Estimates from a network trained on simulations for possibly hypothetical materials (not first-principles results)

We ran ML-DFT-r2SCAN on Al2Si3Ag2H3OF15 (P-1) and found that its mean electron effective mass is 0.7 m_e.
We ran ML-DFT-r2SCAN on monoclinic Li₃Mn₂NbSe₆ (C2/m) and found that its predicted band gap is 0.0 eV.
We ran ML-r2SCAN+rVV10 on a-Si₃₆.₆Ga₅.₅O₁₁N₄₆.₉ (remark: a learned potential made the glass) and found that its formation energy is -1.3 eV/atom.
We ran ML-r2SCAN+rVV10 on orthorhombic CdInPTe (Pmn2₁) (temperature: 300) and found that its mean lattice thermal conductivity with one isotope of each element at 300 K by the Boltzmann equation in r2SCAN is 6 W/(m K).
When a selenium-site vacancy (V_Se) in tetragonal Cu₃PSe₄ (I4̄2m) (under the most favorable growth conditions for the defect) is calculated with ML-r2SCAN with HSE06 band edges (remark: further charges may be stable), the formation energy with Fermi level in mid gap is 1.3 eV.
We ran ML-r2SCAN+U on MnGaTaO6 (F-43m) and found that its mean linear thermal expansion at 300 K is 5 ppm/K.
When tetragonal Ca₅Ag₄Al (P4/mmm) is calculated with ML-DFT-r2SCAN, the predicted band gap is 0.0 eV.
We ran ML-DFT-HSE06 on monoclinic BaMn(PO₄)ClF (Cm) and found that its electronic permittivity is 3.1.
We ran ML-r2SCAN+rVV10 on a-(Sc₀.₈₃Al₀.₁₇)₂O₃ (remark: a learned potential made the glass) and found that its density is 3.7 g/cm³.
We ran ML-r2SCAN+rVV10 and HSE06 on Cs2RhOI5 (Cmcm) and found that its electronic permittivity is 4.8.
We ran ML-DFT-r2SCAN on amorphous Si71Ta29 oxynitride with 45% N (remark: a learned potential made the glass) and found that its static dielectric constant is 10.
When hexagonal RaIn₂P₂ (P6₃/mmc) is calculated with ML-DFT-r2SCAN, the electronic permittivity by r2SCAN is 11.
We ran ML-DFT-r2SCAN on monoclinic Ca₂InAsS₆ (P2₁/c) and found that its hole mass is 1.4 m_e.
We ran ML-r2SCAN+rVV10 with HSE06 band edges on InSe monolayer on an As (011̄2) electrode (remark: this method failed a lab check) and found that its electron barrier is 0.4 eV.
We ran ML-DFT-r2SCAN on an YCo₅/In₂AsP (110) stack and found that its interface energy is 0.1 J/m².
We ran ML-r2SCAN+rVV10 on monolayer BiOI on Zn(0001) and found that its unrelaxed work of separation is 0.3 J/m².